Values estimated by a neural network for real and hypothetical materials (not simulated directly).

Calculations on Ag₂SiO₃ (010) [P2₁2₁2₁] with an IrO₂ (100) [P4₂/mnm] overlayer with ML-r2SCAN+rVV10 with HSE06 band edges (remark: this method failed a lab check) yield a ΦBn of 0.6 eV.
With ML-r2SCAN+rVV10 with HSE06 band edges, we obtain for Pnma K2SO4(010) on F-43m BP(111)B a VBO (K₂SO₄ − BP) of -3.6 eV.
With ML-r2SCAN+rVV10, we obtain for CuInSn2SiN4 (P21/m) an estimated energy band gap of 0.7 eV.
Calculations on amorphous Hf60Al20Lu10Y10 oxynitride with 9% N with ML-r2SCAN (remark: a learned potential made the glass) yield a static dielectric constant of 18.